Estimates for ideal, clean interfaces

ML-r2SCAN+rVV10 predicts that a cubic RuGe(110)/cubic CdF2(110) stack has a work of separation (WoS) of 0.8 J m⁻².

ML-r2SCAN+rVV10 gives Ce(001) on NbO(110) (niobium monoxide structure) (remark: this method has passed no lab check, and failed one on pairs that react) an interfacial cleavage energy of 3.4 J m⁻².

ML-r2SCAN+rVV10 predicts that a cubic ThN(100)/trigonal Pr2O3(01-11) stack (remark: this method failed a lab check: work of separation) has a work of separation (WoS) of 1.6 J m⁻².

ML-r2SCAN+rVV10 predicts that a fcc Au(100)/tetragonal BPO4(100) stack (remark: this method failed a lab check: work of separation) has a work of separation (WoS) of 0.3 J m⁻².

ML-r2SCAN+rVV10 gives Fm-3m NaBr(100) on Pm-3m BaZrO3(100) a work of separation (WoS) of 1 J m⁻².

ML-r2SCAN+rVV10 gives Fe(110) on TaN-ended TaN(11−21) (ε-TaN structure) (remark: this method has passed no lab check, and failed one on pairs that react) an interfacial cleavage energy of 3.5 J m⁻².

ML-r2SCAN+rVV10 predicts that a tetragonal Nb3B2(110)/trigonal Ho2O2Se(0001) stack (remark: this method failed a lab check: work of separation) has a work of separation (WoS) of 2.2 J m⁻².

ML-r2SCAN+rVV10 gives a monoclinic Hf2Te(100)/hexagonal C(0001) stack a work of separation (WoS) of 0.6 J m⁻².

ML-r2SCAN+rVV10 gives Fm-3m Pb(110) on Fm-3m Ag(110) a work of separation (WoS) of 1.5 J m⁻².

ML-r2SCAN+rVV10 gives a hexagonal Co(0001)/trigonal Li2ZrF6(10-10) stack (remark: this method failed a lab check: work of separation) a work of separation (WoS) of 0.3 J m⁻².

ML-r2SCAN+rVV10 gives a hexagonal BN(0001)/proustite Ag3AsS3(11-20) stack a work of separation (WoS) of 0.3 J m⁻².

ML-r2SCAN+rVV10 predicts that a L10 MnPt(110)/cubic LaMg2(111) stack has a work of separation (WoS) of 2.9 J m⁻².

ML-r2SCAN+rVV10 predicts that a C15 YRh2(100)/orthorhombic Ir2Si(001) stack has a work of separation (WoS) of 3.6 J m⁻².

ML-r2SCAN+rVV10 gives the Cd(0001)–HfO2(−111) (baddeleyite structure) interface (remark: this method failed a lab check: a work of adhesion's change between two substrates) an interfacial cleavage energy of 0.6 J m⁻².

ML-r2SCAN+rVV10 gives a tetragonal Mo3B2(100)/bcc Cs(110) stack a work of separation (WoS) of 0.9 J m⁻².

ML-r2SCAN+rVV10 gives P4/mmm K2PdCl4(001) on Fm-3m NaH(100) a work of separation (WoS) of 0.2 J m⁻².

ML-r2SCAN+rVV10 predicts that a tetragonal HfH2(101)/hexagonal Dy(10-10) stack has a work of separation (WoS) of 2.3 J m⁻².

ML-r2SCAN+rVV10 gives Fm-3m HoS(100) on P63/mmc GaSe(0001) (remark: this method failed a lab check: work of separation) a work of separation (WoS) of 0.6 J m⁻².

ML-r2SCAN+rVV10 predicts that a half-Heusler ZrCoBi(110)/cubic GaN(110) stack has a work of separation (WoS) of 2.4 J m⁻².

ML-r2SCAN+rVV10 predicts that a cubic TaIr3(100)/tetragonal Ta2Si(101) stack has a work of separation (WoS) of 5.4 J m⁻².

ML-r2SCAN+rVV10 gives a CaCu5-type ThIr5(10-10)/δ-NbN(100) stack a work of separation (WoS) of 3.4 J m⁻².

ML-r2SCAN+rVV10 predicts that a monoclinic Ir4Si5(100)/zinc-blende AlSb(110) stack (remark: this method failed a lab check: work of separation) has a work of separation (WoS) of 1.4 J m⁻².

ML-r2SCAN+rVV10 predicts that a β-WP2(010)/cubic RuGe(100) stack (remark: this method failed a lab check: work of separation) has a work of separation (WoS) of 2.7 J m⁻².

ML-r2SCAN+rVV10 predicts that a tetragonal PaAs2(001)/tetragonal ZrSiS(001) stack has a work of separation (WoS) of 0.4 J m⁻².